Machine-learning estimates, not calculations

* baddeleyite-type HfO2, Sn–B defect pair (Sn_Hf–B_Hf): ML-estimated HSE06 binding energy of the complex for n-type limit, EF = Ec (positive = bound) -0.15 eV
* monoclinic Ga2O3, Mn–Cu defect pair (Mn_Ga–Cu_Ga): surrogate HSE06 binding energy of the complex for neutral pair from neutral constituents (positive = bound) 0.7 eV
* zincblende SiGe, N–Li defect pair (N_Si–Li_Ge), an ordered alloy: ML-estimated HSE06 binding energy of the complex for neutral pair from neutral constituents (positive = bound) 2.13 eV
* GaN, Be–F defect pair (Be_i–F_N): ML-HSE06 binding energy of the complex for n-type limit, EF = Ec (positive = bound) 1.22 eV
* rutile GeO2 (P42/mnm), N on O's site next to S on O's site: ML-estimated HSE06 binding energy of the complex for n-type limit, EF = Ec (positive = bound) 0.09 eV
* Si, Co–Pt defect pair (Co_i–Pt_Si): ML-estimated HSE06 binding energy of the complex for neutral pair from neutral constituents (positive = bound) 1.24 eV
* beta-Si3N4, Ti–Sn defect pair (Ti_Si–Sn_Si): surrogate HSE06 binding energy of the complex for (Sn_Si–Ti_Si)³⁻ from Sn_Si²⁻ + Ti_Si⁻ (positive = bound) -0.58 eV
* anatase (TiO2), Li–Na defect pair (Li_i–Na_Ti): surrogate HSE06 binding energy of the complex for (Na_Ti–Li_i)⁺ from Na_Ti⁰ + Li_i⁺ (positive = bound) 0.29 eV
* HfZrO4 (Pc), Cu on Zr's site next to Si on Hf's site, an ordered alloy: ML-predicted HSE06 binding energy of the complex for (Cu_Zr–Si_Hf)⁺ from Cu_Zr⁰ + Si_Hf⁺ (positive = bound) 0.85 eV
* MgO, K–K defect pair (K_i–K_i): ML-HSE06 binding energy of the complex for neutral pair from neutral constituents (positive = bound) -0.23 eV
* GaSb, Mn–Be defect pair (Mn_i–Be_Ga): ML-HSE06 binding energy of the complex for neutral pair from neutral constituents (positive = bound) 0.94 eV
* hexagonal La2O3, Li–H defect pair (Li_i–H_i): ML-HSE06 binding energy of the complex for (H_i–Li_i)²⁻ from H_i⁻ + Li_i⁻ (positive = bound) 0.01 eV
* 2H-MoS2, Sn–Ge defect pair (Sn_Mo–Ge_Mo): estimated HSE06 binding energy of the complex for (Ge_Mo–Sn_Mo)³⁻ from Ge_Mo⁻ + Sn_Mo²⁻ (positive = bound) -0.55 eV
* monoclinic ZrO2 (P2_1/c), Re–F defect pair (Re_Zr–F_O): ML-HSE06 binding energy of the complex for (F_O–Re_Zr)⁰ from F_O⁺ + Re_Zr⁻ (positive = bound) 0.27 eV
* α-Al2O3 (R-3c), Fe–C defect pair (Fe_Al–C_O): ML-predicted HSE06 binding energy of the complex for (C_O–Fe_Al)⁰ from C_O⁰ + Fe_Al⁰ (positive = bound) 1.19 eV
* c-BN, F–C defect pair (F_i–C_N): ML-predicted HSE06 binding energy of the complex for (C_N–F_i)²⁺ from C_N⁺ + F_i⁺ (positive = bound) 1.98 eV
* cuprite (Cu2O), O–Li defect pair (O_Cu–Li_Cu): ML-estimated HSE06 binding energy of the complex for (Li_Cu–O_Cu)⁻ from Li_Cu⁰ + O_Cu⁻ (positive = bound) 0.43 eV
* C (Fd-3m), I on C's site next to interstitial Be: ML-estimated HSE06 binding energy of the complex for (I_C–Be_i)⁺ from I_C⁺ + Be_i⁰ (positive = bound) 1.47 eV
* CaF2 (Fm-3m), C–Ag defect pair (C_i–Ag_Ca): surrogate HSE06 binding energy of the complex for (Ag_Ca–C_i)⁰ from Ag_Ca⁻ + C_i⁺ (positive = bound) 1.22 eV
* ZnTe, Mn–S defect pair (Mn_i–S_Te): ML-estimated HSE06 binding energy of the complex for neutral pair from neutral constituents (positive = bound) 0.28 eV
* AlN, Y–La defect pair (Y_Al–La_Al): ML-estimated HSE06 binding energy of the complex for (La_Al–Y_Al)⁰ from La_Al⁰ + Y_Al⁰ (positive = bound) -0.04 eV
* GaP, Ta–S defect pair (Ta_Ga–S_P): estimated HSE06 binding energy of the complex for neutral pair from neutral constituents (positive = bound) 0.87 eV
* Ge, K–H defect pair (K_i–H_i): surrogate HSE06 binding energy of the complex for n-type limit, EF = Ec (positive = bound) 0.82 eV
* 4H-SiC (P63mc), Ti on Si's site next to interstitial Li: ML-estimated HSE06 binding energy of the complex for neutral pair from neutral constituents (positive = bound) 1.26 eV
* CuAu-I ordered InGaAs2 (P-4m2), Ti on In's site next to Y on Ga's site, an ordered alloy: estimated HSE06 binding energy of the complex for (Ti_In–Y_Ga)⁺ from Ti_In⁺ + Y_Ga⁰ (positive = bound) 0.11 eV
* InGaZnO4 (P2/m), Sn–Ca defect pair (Sn_Ga–Ca_Ga), an ordered alloy: ML-estimated HSE06 binding energy of the complex for neutral pair from neutral constituents (positive = bound) 2.88 eV
* GaAs, Mn–Hf defect pair (Mn_Ga–Hf_Ga): surrogate HSE06 binding energy of the complex for neutral pair from neutral constituents (positive = bound) 1.4 eV
* cassiterite (SnO2), vacancy–C defect pair (Va_O–C_O): estimated HSE06 binding energy of the complex for neutral pair from neutral constituents (positive = bound) 1.83 eV
* α-quartz SiO2 (P3221), Ba on Si's site next to Fe on Si's site: ML-HSE06 binding energy of the complex for (Ba_Si–Fe_Si)³⁻ from Ba_Si²⁻ + Fe_Si⁻ (positive = bound) -1.46 eV
* 2H-WSe2, Sr–Mo defect pair (Sr_W–Mo_W): surrogate HSE06 binding energy of the complex for (Mo_W–Sr_W)⁰ from Mo_W⁰ + Sr_W⁰ (positive = bound) 0.1 eV
* cubic Sc2O3 (Ia-3), Cl on O's site next to Lu on Sc's site: ML-estimated HSE06 binding energy of the complex for n-type limit, EF = Ec (positive = bound) 0.19 eV
* cubic In2O3, N–As defect pair (N_O–As_O): surrogate HSE06 binding energy of the complex for (As_O–N_O)²⁺ from As_O⁺ + N_O⁺ (positive = bound) 2.61 eV